Task: estimate the ML-r2SCAN result for the (110) face of TiBi2 (space group Pnnm).
Answer: E_surf 0.66 J m⁻²

Q: What does ML-r2SCAN give for the (211) surface of Mg3ZnC (space group Pm-3m)?
A: The E_surf is 1.02 J m⁻².